# Output of a DFT surrogate for possibly hypothetical materials

[ML-r2SCAN+rVV10, quasi-harmonic to first order] Li4Lu3ZrTe16 (#25): direction-averaged linear expansion coefficient αL(300 K) computed with the r2SCAN functional = 19.1 10⁻⁶/K
[ML-r2SCAN, quasi-harmonic to first order] ScMoTi3Co (P213): direction-averaged linear expansion coefficient αL(300 K) computed with the r2SCAN functional = 7.9 10⁻⁶/K
[ML-r²SCAN] NaCrW2O8 (#13): mean linear CTE at room temperature = 8.2 10⁻⁶/K
[ML-r2SCAN, quasi-harmonic to first order] SrGaCu8S3O7 (#111): direction-averaged linear expansion coefficient αL(300 K) computed with the r2SCAN functional = 10.1 10⁻⁶/K
[ML-r²SCAN] Ba6Sr3Si10 (#4): mean linear CTE at room temperature = 14.1 10⁻⁶/K
[ML-r2SCAN, quasi-harmonic to first order] TaNi3 (#194): direction-averaged linear expansion coefficient αL(300 K) computed with the r2SCAN functional = 8.7 10⁻⁶/K
[ML-r²SCAN] Ti3TaN4 (#221): mean linear CTE at room temperature = 7.7 10⁻⁶/K
[ML-r2SCAN+U] LaBiO2 (P21/m): mean linear CTE at room temperature = 9.8 10⁻⁶/K